tetragonal PdSrSi3 (space group I4mm)
functional: ML-r2SCAN
room-temperature resistivity: 22 μΩ·cm

tetragonal Ir2NiSr2 (space group P4/mbm)
functional: ML-PBEsol
room-temperature resistivity: 30 μΩ·cm

tetragonal BiCe2O2 (space group I4/mmm)
functional: ML-PBEsol
room-temperature resistivity: 54 μΩ·cm

Zr3Be4C5 (space group R-3m)
functional: ML-r2SCAN
room-temperature resistivity: 17 μΩ·cm

SrCu2Sn2 (space group C2/m)
functional: ML-r2SCAN
room-temperature resistivity: 18 μΩ·cm

Ba4Pr2Ga5Ge10Pt9 (space group Amm2)
functional: ML-r2SCAN
room-temperature resistivity: 50 μΩ·cm

hexagonal Mg6Ca2Ge3 (space group P-62m)
functional: ML-PBEsol + spin-orbit coupling
room-temperature resistivity: 59 μΩ·cm

hexagonal CrSnTe2 (space group P63/mmc)
functional: ML-PBEsol + spin-orbit coupling
room-temperature resistivity: 56 μΩ·cm

orthorhombic Zn9Pd2Mg3 (space group Immm)
functional: ML-r2SCAN
room-temperature resistivity: 13 μΩ·cm

tetragonal Sc12Nd (space group I4/mmm)
functional: ML-r2SCAN
room-temperature resistivity: 110 μΩ·cm

trigonal Zn5Sc6Si (space group P-3m1)
functional: ML-r2SCAN
room-temperature resistivity: 57 μΩ·cm

hexagonal MnZr3 (space group P6/mmm)
functional: ML-PBEsol + spin-orbit coupling
room-temperature resistivity: 107 μΩ·cm

K2Hf6N3S6 (space group C2)
functional: ML-r2SCAN
room-temperature resistivity: 56 μΩ·cm

monoclinic Sn4Ag4Y3 (space group C2/m)
functional: ML-r2SCAN
room-temperature resistivity: 28 μΩ·cm

cubic Cu4ZrLa3 (space group Pm-3m)
functional: ML-PBEsol
room-temperature resistivity: 48 μΩ·cm

rhombohedral HfGa3B2Ru3Pt (space group R3m)
functional: ML-PBEsol + spin-orbit coupling
room-temperature resistivity: 39 μΩ·cm

cubic Pd3NiGe2 (space group P-43n)
functional: ML-r2SCAN
room-temperature resistivity: 31 μΩ·cm

hexagonal Sn2PtLa6 (space group P-62m)
functional: ML-r2SCAN
room-temperature resistivity: 193 μΩ·cm

tetragonal Rh6PtPd3Tc2 (space group I4/mcm)
functional: ML-r2SCAN
room-temperature resistivity: 26 μΩ·cm

orthorhombic Ni2GaZn3La4 (space group Cmcm)
functional: ML-r2SCAN
room-temperature resistivity: 150 μΩ·cm

Sc3MnFe8 (space group R3m)
functional: ML-r2SCAN
room-temperature resistivity: 30 μΩ·cm

orthorhombic MnHfSb (space group Pnma)
functional: ML-r2SCAN
room-temperature resistivity: 93 μΩ·cm

tetragonal HgMgGe2 (space group P4/mmm)
functional: ML-r2SCAN
room-temperature resistivity: 17 μΩ·cm

monoclinic RhZn16V3Ti4 (space group P21/m)
functional: ML-r2SCAN
room-temperature resistivity: 91 μΩ·cm

orthorhombic In8Pd3Mg3 (space group Immm)
functional: ML-r2SCAN
room-temperature resistivity: 20 μΩ·cm

hexagonal AlNb4N3 (space group P63/mmc)
functional: ML-r2SCAN
room-temperature resistivity: 60 μΩ·cm

orthorhombic MgCa (space group Cmcm)
functional: ML-r2SCAN
room-temperature resistivity: 12 μΩ·cm

cubic Ni3Ge (space group Pm-3m)
functional: ML-PBEsol + spin-orbit coupling
room-temperature resistivity: 43 μΩ·cm

La5SeS5 (space group C2/m)
functional: ML-PBEsol
room-temperature resistivity: 27 μΩ·cm

cubic SnSc3B (space group Pm-3m)
functional: ML-r2SCAN
room-temperature resistivity: 58 μΩ·cm

orthorhombic AuSi (space group Immm)
functional: ML-r2SCAN
room-temperature resistivity: 30 μΩ·cm

rhombohedral Ge3Pt2Au (space group R3m)
functional: ML-r2SCAN
room-temperature resistivity: 27 μΩ·cm